Machine-learning estimates, not calculations

## diamond cubic Si in Fd-3m, In on Si's site next to interstitial Cl
ML-HSE06 results
energy lowering upon pairing, In_Si(-1) + Cl_i(+1) → In_Si–Cl_i(0): 0.73 eV

## 2H-AlN, Hf in place of one Al atom paired with substitutional Se on the N sublattice
ML-HSE06 results
binding energy, neutral complex from neutral partners: 1.25 eV

## Ge, vacancy-mediated Nb_Ge (V_Ge partner) [0], diamond-cubic
estimated r2SCAN results
migration barrier: 1.49 eV

## Hf0.5Zr0.5O2 in hafnia's polar orthorhombic form, with Hf and Zr in alternate (001) planes, Zr interstitial and the O monovacancy on neighbouring sites
estimated HSE06 results
binding energy with pair and constituents neutral: 1.6 eV

## baddeleyite-type HfO2, La on Hf's site next to Re on Hf's site
ML-estimated HSE06 results
remark: shallow levels aren't counted
energy of the -1/-2 transition above the valence band top: 5 eV

## ZrO2 in P21/c, -6 state of Cu on Zr moving with a neighbouring V_Zr, monoclinic
surrogate HSE06 results
migration barrier: 2.23 eV

## 4H-SiC, 1NN complex of Ti occupying one C site with one Ga atom in place of a host Si atom
ML-HSE06 results
remark: shallow levels aren't counted
0/-1 level relative to the VBM: 1.8 eV

## rutile GeO2 in P42/mnm, Be_Ge-Ta_Ge pair
surrogate HSE06 results
binding energy with the Fermi level at the valence band's top: 0.18 eV

## β-Si3N4, titanium in place of one silicon atom paired with a chromium interstitial
ML-HSE06 results
binding energy (positive if they attract) (Ti_Si(0) + Cr_i(+3) → Ti_Si–Cr_i(+3)): 0.36 eV

## wurtzite GaN in P63mc, W on Ga's site next to interstitial Cl
estimated HSE06 results
complex binding energy for total charge +2: 0.56 eV

## zinc-blende GaP in F-43m, one C atom in place of a host P atom as a nearest neighbour of O on the P sublattice
ML-predicted HSE06 results
remark: shallow levels aren't counted
ε(-1/-2) − E_V: 1.77 eV

## InGaZnO4 in P2/m, Al occupying one Zn site immediately neighbouring substitutional Ti on the Ga site, an ordered alloy
estimated HSE06 results
charge-conserving binding energy for Al_Zn(+1) + Ti_Ga(+1) → Al_Zn–Ti_Ga(+2): -0.28 eV

## zinc-blende ZnSe in F-43m, complex of nitrogen substituting for selenium and a fluorine interstitial
estimated HSE06 results
charge-neutral pair binding energy: 1.47 eV

## θ-Al2O3, B substituting for Al and Si at a site normally held by Al side by side
ML-HSE06 results
Fermi-level-dependent binding energy at mid-gap: 0.07 eV

## α-quartz SiO2, Ca_Si-Fe_i pair
ML-HSE06 results
Fermi-level-dependent binding energy at the conduction band's bottom: 0.53 eV

## 2H-MoS2 in P63/mmc, nearest-neighbour configuration of one F atom in an interstitial position and the Mg_Mo substitutional defect
estimated HSE06 results
energy released by the reaction Mg_Mo(0) + F_i(-1) → Mg_Mo–F_i(-1): 0.93 eV

## zinc-blende GaAs, As_Ga-F_As complex
ML-estimated HSE06 results
remark: shallow levels aren't counted
+2/0 ionization level above the VBM: 0.54 eV

## MgO in Fm-3m, mobile interstitial N in charge state -3, rock-salt
ML-HSE06 results
migration barrier: 1.95 eV

## HfSiO4 in I41/amd, single B atom replacing Si with substitutional Na on the Si site as its nearest neighbour
ML-estimated HSE06 results
binding energy with the Fermi level at the valence band's top: 0.94 eV

## BAs, Se in interstitial configuration in charge state +1, zinc-blende
estimated r2SCAN results
energy barrier for diffusion (excluding formation): 1.86 eV

## sinoite (Si2N2O), nearest-neighbor pair of Zr in place of one Si atom and P replacing a N atom
surrogate HSE06 results
binding energy for P_N(0) + Zr_Si(0) → P_N–Zr_Si(0): 0.02 eV

## TiO2 in P42/mnm, mobile interstitial Co [+1], rutile
ML-predicted HSE06 results
rate-limiting migration barrier: 0.73 eV

## rhombohedral LaAlO3 in R-3c, C occupying one O site with Zr occupying one La site as its nearest neighbour
estimated HSE06 results
remark: shallow levels aren't counted
0/-1 ionization level above the VBM: 3.19 eV

## β-Ga2O3, In on Ga's site next to Zn on Ga's site
estimated HSE06 results
remark: shallow levels aren't counted
0/-1 ionization level above the VBM: 0.98 eV